# ML estimates for real and hypothetical materials (not first-principles results)

Within ML-r2SCAN with HSE06 band edges, an Al_Zn center in Ra2ZnSi2O7 [C2/c] (at the chemical potential limit most favorable to the defect) (remark: further charges may be stable) is found to have a midgap formation energy of -0.77 eV.